# Neural-network predictions for real and hypothetical materials (not simulated directly)

Calculations on melt-quenched amorphous silver-arsenic-selenium (71 at.% Ag, 4 at.% As and 25 at.% Se) with ML-r²SCAN with HSE06's shift (remark: a learned potential made the glass; this method failed a lab check) yield a predicted Tauc gap of 1.32 eV.
Calculations on amorphous Sb33Ge11Se52Te4 with ML-r²SCAN with HSE06's shift (remark: a learned potential made the glass; this method failed a lab check) yield a predicted Tauc gap of 1.22 eV.
With ML-r²SCAN with HSE06's shift, we obtain for amorphous Zr57Nb21Sc11Y11 oxide (remark: a learned potential made the glass; this method failed a lab check) a predicted Tauc gap of 4.51 eV.
With ML-r²SCAN with HSE06's shift, we obtain for melt-quenched amorphous Ta-Ga-O (cation ratio Ta:Ga = 56:44) (remark: a learned potential made the glass; this method failed a lab check) a predicted Tauc gap of 4.85 eV.
Calculations on melt-quenched amorphous Si23.1Zr13.1Ge2.3O30.8N30.8 with ML-r²SCAN with HSE06's shift (remark: a learned potential made the glass; this method failed a lab check) yield a predicted Tauc gap of 3.66 eV.
With ML-r²SCAN with HSE06's shift, we obtain for melt-quenched amorphous Al39.4Ba2.3Y2.3B1.8O27.1N27.1 (remark: a learned potential made the glass; this method failed a lab check) a predicted Tauc gap of 4.19 eV.
With ML-r²SCAN with HSE06's shift, we obtain for melt-quenched amorphous Mg/Ge-doped SiO2 (16 cation % Mg and 5 cation % Ge) (remark: a learned potential made the glass; this method failed a lab check) a predicted Tauc gap of 6.03 eV.
With ML-r²SCAN with HSE06's shift, we obtain for melt-quenched amorphous germanium-silicon-antimony-tellurium (32 at.% Ge, 11 at.% Si, 22 at.% Sb and 35 at.% Te) (remark: a learned potential made the glass; this method failed a lab check) a predicted Tauc gap of 0.44 eV.
With ML-r²SCAN with HSE06's shift, we obtain for melt-quenched amorphous Ta-Bi-O (cation ratio Ta:Bi = 58:42) (remark: a learned potential made the glass; this method failed a lab check) a predicted Tauc gap of 4.08 eV.
Calculations on amorphous Si44Ta31Ti19B6 oxide with ML-r²SCAN with HSE06's shift (remark: a learned potential made the glass; this method failed a lab check) yield a predicted Tauc gap of 4.65 eV.
Calculations on melt-quenched amorphous Si-B-Ge-O (cation ratio Si:B:Ge = 51:39:10) with ML-r²SCAN with HSE06's shift (remark: a learned potential made the glass; this method failed a lab check) yield a predicted Tauc gap of 6.77 eV.
Calculations on amorphous Ta13Ge10Te47Se30 with ML-r²SCAN with HSE06's shift (remark: a learned potential made the glass; this method failed a lab check) yield a predicted Tauc gap of 0.94 eV.
Calculations on amorphous As12Sb12S46Se30 with ML-r²SCAN with HSE06's shift (remark: a learned potential made the glass; this method failed a lab check) yield a predicted Tauc gap of 1.63 eV.
With ML-r²SCAN with HSE06's shift, we obtain for amorphous Si27Ge25Se48 (remark: a learned potential made the glass; this method failed a lab check) a predicted Tauc gap of 1.31 eV.
Calculations on amorphous Hf54Si26Ge20 oxide with ML-r²SCAN with HSE06's shift (remark: a learned potential made the glass; this method failed a lab check) yield a predicted Tauc gap of 5.62 eV.
Calculations on melt-quenched amorphous Hf20.3Ti14.7O54.5N10.4 with ML-r²SCAN with HSE06's shift (remark: a learned potential made the glass; this method failed a lab check) yield a predicted Tauc gap of 3.56 eV.